Machine-learning estimates, not calculations

{"compound": "diamond cubic Si", "space_group": "Fd-3m", "system": "interstitial Fe as a nearest neighbour of N substituting for Si", "method": "ML-estimated HSE06", "remark": "shallow levels aren't counted", "transition level above valence band (0/-1) [eV]": 1.1}
{"compound": "alpha-quartz SiO2", "space_group": "P3221", "system": "Fe_i-Na_i pair", "method": "ML-HSE06", "remark": "shallow levels aren't counted", "ε(+1/-1) referenced to the valence band edge [eV]": 6.44}
{"compound": "monoclinic ZrO2", "space_group": "P21/c", "system": "interstitial N with the Cl_i defect as its nearest neighbour", "method": "estimated HSE06", "binding energy of the neutral pair [eV]": 1.07}
{"compound": "tetragonal GeO2", "system": "Sb on the Ge sublattice as a nearest neighbour of P on the Ge sublattice", "method": "surrogate HSE06", "pair binding energy at total charge 0 [eV]": 0.8}